Estimates, from a fitted model

# ML-estimated lattice constant a [Angstrom]; ML-estimated formation enthalpy [eV/atom]; ML-estimated atomic volume [Å^3]; ML-estimated shear modulus [GPa]; ML-estimated volume modulus [gigapascals]
Na₂Ni₂Ga₂O₇ (sodium nickel gallium oxide) (P3̄1c) is 4.547 -1.74 11.29 41 101
I4̄ Cu₁.₆Zn₁.₂₁Mg₀.₀₄Sn₀.₉₈Se₄ is 5.646 -0.53 23.2 25 56
Ba₃Ca₅In₂O₁₁ (barium calcium indium oxide) (F4̄3m) is 8.60 -2.86 15.49 55 103
CsPt₂O₆ (cesium platinum oxide) (R3̄m) is 6.44 -0.64 16.30 27 60
LaPt₀.₆₇Ge₁.₃₃ (lanthanum platinum germanide) (I4₁md) is 4.814 -1.03 22.5 37 107
I4̄ Cu₂.₂₁₄Zn₀.₉₃₅Sn₀.₈₁₉Ge₀.₂Se₄ is 5.678 -0.47 22.7 26 61
Fd-3m Cr2Fe0.84Cu0.16S4 is 10.20 -0.75 17.62 38 85
NaBaMg₂F₇ (sodium barium magnesium fluoride) (Fd3̄m) is 8.07 -3.82 12.94 36 69
MgCd₂As₂ (magnesium cadmium arsenide) (P3̄m1) is 4.340 -0.39 22.6 25 56
Li₂₅Bi₃Se₁₈ (lithium bismuth selenide) (P3̄) is 7.98 -1.14 19.88 19 33.9
P4/nmm Sm₃Fe₂₉Si₄B₁₀ is 9.11 -0.32 11.28 90 175
R-3m Nb6Fe7 is 4.815 -0.11 14.14 90 216
Cs₃YbO₃ (cesium ytterbium oxide) (P2₁3) is 7.92 -2.22 25.3 13 31.9
CsBaH₃ (cesium barium hydride) (Pm3̄m) is 5.115 -0.49 24.9 11 15.1
Fm3̄m VC₀.₇N₀.₃ is 4.120 -0.73 9.19 190 292
Ti₀.₇₇₉₂V₀.₁₉₄₈Zr₀.₁₀₂Al₀.₉₂₄ intermetallic (P4/mmm) is 4.167 -0.38 16.42 69 114
PrAl₃H₁₂ (praseodymium aluminum hydride) (Fm3̄c) is 7.66 -0.17 10.72 28 34.8
Im-3 EuNi4Sb11Sn is 9.41 -0.32 23.0 43 79
R3c InCoO3 is 4.905 -1.56 10.27 90 201
Ca₄TiSb₄ (calcium titanium antimonide) (P4̄3n) is 9.93 -1.00 29.9 22 40.4
P42/mnm Sn0.87Co0.13O2 is 4.673 -1.88 11.51 100 211
Tl₆MoO₁₂ (thallium molybdenum oxide) (R3̄) is 10.21 -1.02 13.71 37 128
R-3 Se3CuH6O10 is 9.65 -0.95 11.18 15 27.5
P6₃/m Sr₃NiHN₃ is 6.81 -0.74 17.06 33 63
RbCuAg₂O₂ (rubidium copper silver oxide) (I4mm) is 6.65 -0.68 20.2 11 27.4
Fm-3m Rb2RuBr6 is 10.31 -1.19 31.5 6.1 14.1
R-3 Tb0.9Gd0.1I3 is 9.60 -1.59 42.0 9 14.8
GdLu intermetallic (Im3̄m) is 3.640 -0.10 31.0 25 41.7
I4/mmm CaAg2Te2 is 4.637 -0.77 26.8 15 45.9
P4/mbm Mg2MnRh5B2 is 9.25 -0.54 12.88 80 188
Pm-3m SiTl3 is 4.652 0.13 26.2 7.8 37.1
P6₃/mcm Sc₅Si₃H is 8.37 -0.85 17.23 67 97